These calculated values have been blurred a little, so none is exact

bixbyite indium sesquioxide (Ia-3), Va_O–Zr_In center by approximate HSE -> binding energy (positive if they attract) (between neutral defects) -0.44 eV
carborundum (F-43m), diffusion of the N_Si-Va_Si complex, 3C, q=+1, unpaired electrons: 2 by approximate r²SCAN (remark: In r2SCAN a form with the empty site further from the guest, or the host further rearranged, lies up to 0.4 eV below the lowest compact form; In r2SCAN the search met a form with two or more host atoms on other elements' sites, 6.0 eV under the path's top; The r2SCAN search in 128 sites also met a path whose top is at only about 4.5 eV) -> migration barrier (in all three dimensions) 5.55 eV
titanium(IV) oxide (P42/mnm), diffusion of the Mg_Ti-Va_Ti complex, rutile, q=-6 by approximate HSE (remark: 1 of the search's elastic bands or relaxations gave no result, which could hide a lower path; The guest and the vacancy have formal charges of one sign, so they may repel, and be kept together only by the definition) -> migration barrier (in all three dimensions) 2.39 eV
calcium difluoride (Fm-3m), interstitial H (H_i) diffusion, fluorite-type, q=-1 by approximate r²SCAN -> migration barrier (in all three dimensions) 0.81 eV